crystal	space group	functional	remark	result
tetragonal Al13La3Sr9Ge2	P4/mbm	ML-r2SCAN	-	predicted band gap E_g 0.00 eV
tetragonal PbTiO3(100) covered by NaCl(100), fit 2	-	ML-r2SCAN+rVV10 with HSE06 band edges	-	ΔE_v (film relative to the substrate) -1.21 eV
Ta3Sn on ZnO(10-10)	-	ML-r2SCAN with HSE06 band edges	this method failed a lab check	n-type Schottky barrier height -0.14 eV
Pt2Si(100) with a CoAl(110) overlayer	-	ML-r2SCAN+rVV10	this method failed a lab check	reversible work per unit area to separate the interface into two free surfaces 3.54 J m⁻²